Estimates, from a fitted model

compound | ML-estimated band gap [eV]
Cs2MgSi3Te8 | 1.7
AlAs3N3I3Cl6 | 2.6
B2Er3Nd5O33W6 | 4.0
Sr0.9Ba0.1BiO5As | 3.5
AuIn4.75Sn0.25Te8 | 0.64
Zn0.96Cu0.04O | 3.2
Li2.91Sc0.09Sb | 1.3
TlSbSi2Se6 | 1.7
AsBa2BiSe5 | 1.2
Cs2O14P4Sr3 | 6.6
Al0.6Fe0.4AgTe2 | 1.1
BaBiO2(ClO3) | 4.0
Ga3Ho3O13Si2 | 5.9
O6Ru2W | 0.70
Ag2Al2Cd6HgSe11 | 1.6
N0.97C0.03 | 7.4